{"compound": "MnPt2Au", "space_group": "I4/mmm", "method": "ML-DFT (r2SCAN)", "elastic constant (C44) [GPa]": 87.7}
{"compound": "Al4GaNb", "space_group": "No. 216", "method": "ML-DFT (r2SCAN)", "lowest plasmon [eV]": 16.7}